Rough figures, taken from calculations and perturbed at random

formula & symmetry & case & method & remark & result \\
\hline
alpha-Al2O3 & - & Ga-La pair (Ga_{Al}–La_{Al}) & approximate HSE & - & binding energy (positive if they attract) (Ga_Al(0) + La_Al(0) → Ga_Al–La_Al(0)) 0.06 eV \\
monoclinic InGaZnO4 & P2/m, No. 10 & Sn-vacancy pair (Sn_{In}–V_{In}), long-range-ordered alloy & approximate HSE & - & binding energy (positive if they attract) (Sn_In(+1) + v_In(-3) → Sn_In–v_In(-2)) 1.44 eV \\
beta-Ga2O3 & - & N-H pair (N_{O}–H_{i}) & approximate HSE & N_O–H_i(+5) may not be converged & binding energy (positive if they attract) (N_O(+4) + H_i(+1) → N_O–H_i(+5)) -0.94 eV \\
4H-SiC & - & Ge-O pair (Ge_{Si}–O_{i}) & approximate HSE & - & binding energy (positive if they attract) (Ge_Si(0) + O_i(+1) → Ge_Si–O_i(+1)) -0.79 eV \\
monoclinic HfO2 & P21/c & Si on Hf's site next to Y on Hf's site & approximate HSE & some electrons of Si_Hf–Y_Hf(-2) may be the host's own & binding energy (positive if they attract) (Si_Hf(-1) + Y_Hf(-1) → Si_Hf–Y_Hf(-2)) -0.22 eV \\
monoclinic ordered Hf0.5Zr0.5O2 & Pc, No. 7 & Si-W pair (Si_{Hf}–W_{Hf}), long-range-ordered alloy & approximate HSE & - & transition level above valence band (+3/+2) 0.41 eV \\
wurtzite GaN & P63mc & Sc on Ga's site next to interstitial Li & approximate HSE & - & binding energy (positive if they attract) (between neutral defects) 0.07 eV \\
monoclinic ZrO2 & - & Ga-Ge pair (Ga_{Zr}–Ge_{Zr}) & approximate HSE & - & transition level above valence band (0/-1) 1.39 eV \\
HfSiO4 & I41/amd & La on Hf's site next to Si on Hf's site & approximate HSE & - & binding energy (positive if they attract) (La_Hf(-1) + Si_Hf(-1) → La_Hf–Si_Hf(-2)) 0.03 eV \\
rutile (TiO2) & - & F-vacancy pair (F_{O}–V_{Ti}) & approximate HSE & sensitive to the host's soft mode; the host may rearrange around F_O–v_Ti(0); F_O–v_Ti can rearrange into a lower defect; the host may rearrange around v_Ti(0) & binding energy (positive if they attract) (between neutral defects) 1.91 eV \\